Machine-learning estimates, not calculations

estimated HSE06 predicts that substitutional As on the O site and As occupying one Hf site on neighbouring sites in monoclinic HfO2 (P21/c) has a binding energy at E_F = the host's own trapped hole's level of -0.69 eV.